# Estimates from a network trained on simulations for possibly hypothetical materials (not calculations)

When MgOAl₄ (space group Pmma) is calculated with ML-DFT (r2SCAN), the bulk modulus is 88 GPa. We ran ML-DFT (r2SCAN) on La₂Ni₄BiAs₃ (space group P4̄m2) and found that its plasma frequency is 3.40 eV. We ran ML-r²SCANh on InAl₂P₃ (space group Imm2) and found that its static dielectric constant is 10.0. We ran ML-DFT (r2SCAN) on Sb on ZnSe(001) and found that its interface energy is 0.67 J/m². When WGa₃B₂ (space group C2/m) is calculated with ML-DFT (r2SCAN), the plasma frequency is 4.03 eV. We ran ML-r²SCAN+rVV10 on InSe monolayer in contact with MoSi₂(110) and found that its unrelaxed work of separation is 0.79 J/m². When Mn9V12Co2Pd6Ru3 (space group P-1) is calculated with ML-DFT (r2SCAN), the formation energy is -0.22 eV/atom. We ran ML-r²SCAN with hybrid band edges on the amorphous Mg₂Dy₂O₅/GaN heterojunction (remark: a learned potential made the glass; this method failed a lab check; 4f levels left out) and found that its electron barrier is 1.13 eV.